# Neural-network predictions for possibly hypothetical materials

Task: estimate the ML-r²SCAN result for Fe and Ir on each other's sites in Fe2IrO5 (space group Pnma) (charge: 0).
Answer: antisite pair formation energy (nearby sites) 0.74 eV

Task: estimate the ML-r²SCAN result for a (211)-oriented surface of Ac₄GeS₃ (space group No. 139).
Answer: surface energy 0.79 J/m2

Task: estimate the ML-r²SCAN result for VFe/GaP (110).
Answer: interfacial energy 1.37 J/m2

Task: estimate the ML-r²SCAN result for Ag3Pd7 (space group C2/m).
Answer: bulk modulus 156 GPa

Task: estimate the ML-r²SCAN result for W₂In₂La₂Se₃S₉ (space group No. 2).
Answer: effective mass of holes 1.83 m0

Task: estimate the ML-r2SCAN+rVV10 result for PdS₂ (2L) (remark: this method failed a lab check).
Answer: work of separation 0.400 J/m2

Task: estimate the ML-r2SCAN+rVV10 with HSE06 band edges result for the pyrite-type PtAs₂ (110)/cubic InP (110) interface.
Answer: valence band offset E_v(PtAs₂) − E_v(InP) 0.53 eV

Q: What does ML-r2SCAN+rVV10 give for UEu₂K₃S₆ (space group No. 12)?
A: The heat of formation is -1.97 eV atom⁻¹.

Task: estimate the ML-r2SCAN+rVV10 result for the (103) surface of LaPd2Al2 (space group P4/nmm).
Answer: work function φ 3.81 eV

Q: What does ML-r2SCAN with HSE06 band edges give for MoPt₂Si₃/4H-SiC (0001̄) (remark: this method failed a lab check)?
A: The Schottky barrier to the conduction band is 1.27 eV.

Task: estimate the ML-r2SCAN+rVV10 result for delafossite PtCoO₂ (0001) on a trigonal BaMg₂Sb₂ (0001) substrate (remark: this method failed a lab check).
Answer: work of separation 3.53 J/m2

Task: estimate the ML-r²SCAN result for Sb₂Ti₂O₇ (space group No. 14).
Answer: bulk modulus 36.3 GPa

Q: What does ML-r2SCAN+rVV10 give for the (100) surface of Nb6Cu4Te22Mo7 (space group P4/m)?
A: The work function φ is 4.81 eV.

Task: estimate the ML-r2SCAN+rVV10 with HSE06 band edges result for Cu on S's site in Bi4Se3S3 (space group Pmc21) (in the growth that favours it most) (remark: further charges may be stable).
Answer: defect formation energy E^f for a mid-gap Fermi level 0.65 eV

Q: What does ML-r2SCAN+rVV10 give for PbBiGaY2Ti3O16 (space group P-1)?
A: The heat of formation is -2.58 eV atom⁻¹.

Q: What does ML-r2SCAN+rVV10 with HSE06 band edges give for the cubic Si (100)/orthorhombic CaH₂ (100) interface?
A: The valence band offset E_v(Si) − E_v(CaH₂) is 2.00 eV.

Task: estimate the ML-r2SCAN+D3 result for Ge–S glass (52 at.% Ge and 48 at.% S) (remark: a learned potential made the glass).
Answer: predicted electronic band gap ignoring tail states 1.59 eV

Q: What does ML-r²SCAN give for Ba5GeBSbO11 (space group P-1) (temperature: 300)?
A: The isotope-pure κ_ph at T = 300 K, averaged over directions (BTE, r2SCAN) is 1.01 W/m-K.

Task: estimate the ML-r2SCAN+rVV10 result for rhombohedral Sr₂NBr (101̄4) on a hexagonal SrAs (101̄0) substrate (remark: this method failed a lab check).
Answer: work of separation 0.84 J/m2

Q: What does ML-r2SCAN0 give for Cd₃Ba₂GeCl₁₂ (space group No. 5)?
A: The predicted bandgap is 5.45 eV.

Q: What does an ML model of the study of adsorption in HSE06 (starting from r2SCAN's structures) give for a (102)-oriented surface of chalcopyrite MgGeSb₂?
A: The HSE06 ΔE_ads(H) is 0.02 eV.

Task: estimate the ML-r2SCAN+U result for KMn₃Fe₂O₁₁H₃ (space group No. 176).
Answer: predicted bandgap 1.37 eV

Task: estimate the ML-r2SCAN+D3 result for Ge–Sb–Te glass (19 at.% Ge, 7 at.% Sb and 74 at.% Te) (remark: a learned potential made the glass).
Answer: formation energy 0.07 eV atom⁻¹

Task: estimate the ML-HSE06 result for NpYRb₂Se₄ (space group No. 10).
Answer: heat of formation -1.86 eV atom⁻¹